Machine-learning estimates, not calculations

film of hexagonal Nb<sub>2</sub>AlC(10-10) on cubic Fe(110) / ML-r2SCAN+rVV10 / work of separation: 2.72 J/m²
film of fcc Au(110) on rhombohedral Fe<sub>2</sub>O<sub>3</sub>(0001) / ML-r2SCAN+rVV10 (remark: this method failed a lab check: work of separation) / work of separation: 1.26 J/m²
P4/mmm MnPt(110) on I4/mmm In(101) / ML-r2SCAN+rVV10 / work of separation: 2.33 J/m²
film of tetragonal MoSi<sub>2</sub>(101) on rhombohedral LiNbO<sub>3</sub>(11-20) / ML-r2SCAN+rVV10 (remark: this method failed a lab check: work of separation) / work of separation: 1.56 J/m²
V(110)/LaGaO<sub>3</sub>(100) (orthorhombic perovskite structure) interface / ML-r2SCAN+rVV10 (remark: this method failed a lab check: a work of adhesion's change between two substrates) / work of separation: 3.23 J/m²
P6/mmm ZrB2(10-11) on Pm-3n Cr3Si(111) / ML-r2SCAN+rVV10 / work of separation: 4.1 J/m²
P63/mmc Zr(0001) on I-42d CuPN2(110) / ML-r2SCAN+rVV10 (remark: this method failed a lab check: work of separation) / work of separation: 4.33 J/m²
Ir(001)/MoO<sub>2</sub>(100) (tugarinovite structure) interface / ML-r2SCAN+rVV10 (remark: this method has passed no lab check, and failed one on pairs that react) / work of separation: 2.27 J/m²
film of tetragonal GeO<sub>2</sub>(110) on orthorhombic Pb<sub>2</sub>OClF(001) / ML-r2SCAN+rVV10 / work of separation: 0.96 J/m²
Pm-3m MgAu(110) on P21/c SrBiO3(10-1) / ML-r2SCAN+rVV10 (remark: this method failed a lab check: work of separation) / work of separation: 2.21 J/m²
I41/amd Mo2N(001) on R-3m Y2C(0001) / ML-r2SCAN+rVV10 / work of separation: 2.87 J/m²
film of monoclinic Ni<sub>3</sub>Sn<sub>4</sub>(100) on hexagonal InGaO<sub>3</sub>(10-12) / ML-r2SCAN+rVV10 (remark: this method failed a lab check: work of separation) / work of separation: 1.54 J/m²
film of rhombohedral Fe<sub>2</sub>O<sub>3</sub>(10-11) on rhombohedral BaTiF<sub>6</sub>(01-12) / ML-r2SCAN+rVV10 / work of separation: 0.8 J/m²
Sc(0001)/TiSi-terminated Ti<sub>5</sub>Si<sub>3</sub>(10−11) (Mn5Si3 structure) interface / ML-r2SCAN+rVV10 (remark: this method has passed no lab check, and failed one on pairs that react) / work of separation: 3.15 J/m²
film of trigonal SiTe<sub>2</sub>(10-10) on γ′-Cu<sub>3</sub>Al(001) / ML-r2SCAN+rVV10 / work of separation: 1.13 J/m²
film of cubic SrPd<sub>2</sub>(100) on tetragonal TaP(001) / ML-r2SCAN+rVV10 / work of separation: 3.18 J/m²
film of tetragonal Mo<sub>2</sub>B(211) on tetragonal RbAlF<sub>4</sub>(100) / ML-r2SCAN+rVV10 (remark: this method failed a lab check: work of separation) / work of separation: 0.64 J/m²
film of rhombohedral B<sub>13</sub>C<sub>2</sub>(0001) on α-B<sub>6</sub>O(01-12) / ML-r2SCAN+rVV10 (remark: this method failed a lab check: work of separation) / work of separation: 5.13 J/m²
film of cubic Li<sub>3</sub>Sb(111) on orthorhombic Cs<sub>2</sub>Se<sub>3</sub>(110) / ML-r2SCAN+rVV10 / work of separation: 0.56 J/m²
film of L12 NbRh<sub>3</sub>(111) on cubic ZrRh<sub>3</sub>(111) / ML-r2SCAN+rVV10 / work of separation: 5.51 J/m²
P63/mmc La(0001) on P-3m1 La2O3(0001) / ML-r2SCAN+rVV10 (remark: this method failed a lab check: work of separation) / work of separation: 1.43 J/m²
film of β-BaCu<sub>4</sub>S<sub>3</sub>(010) on cubic Ge(100) / ML-r2SCAN+rVV10 / work of separation: 0.88 J/m²
film of cubic NiMnSb(111) on D03 LaMg<sub>3</sub>(100) / ML-r2SCAN+rVV10 / work of separation: 2.33 J/m²
film of hexagonal Ti(0001) on bcc K(110) / ML-r2SCAN+rVV10 / work of separation: 0.92 J/m²
film of tetragonal FePt(100) on monoclinic In<sub>2</sub>Ge<sub>2</sub>O<sub>7</sub>(110) / ML-r2SCAN+rVV10 (remark: this method failed a lab check: work of separation) / work of separation: 1.99 J/m²
film of trigonal Sc<sub>2</sub>C(0001) on orthorhombic V<sub>3</sub>B<sub>4</sub>(001) / ML-r2SCAN+rVV10 / work of separation: 3.08 J/m²
film of α-Al(110) on hexagonal NbB<sub>2</sub>(0001) / ML-r2SCAN+rVV10 / work of separation: 3.99 J/m²
Ca(001)/Al-terminated AlB<sub>2</sub>(0001) (aluminium diboride structure) interface / ML-r2SCAN+rVV10 (remark: this method has passed no lab check, and failed one on pairs that react) / work of separation: 1.4 J/m²
P213 CoSi(110) on Fd-3m NdPt2(110) / ML-r2SCAN+rVV10 / work of separation: 3.21 J/m²
Fm-3m TbAs(100) on Fm-3m K2Te(111) / ML-r2SCAN+rVV10 (remark: this method failed a lab check: work of separation) / work of separation: 0.38 J/m²
film of cubic MgAg(110) on TiO<sub>2</sub>(110) (P4<sub>2</sub>/mnm) / ML-r2SCAN+rVV10 (remark: this method failed a lab check: work of separation) / work of separation: 1.49 J/m²
Sn(100) on YAlO3(001) (orthorhombic perovskite structure) / ML-r2SCAN+rVV10 (remark: this method failed a lab check: a work of adhesion's change between two substrates) / work of separation: 0.6 J/m²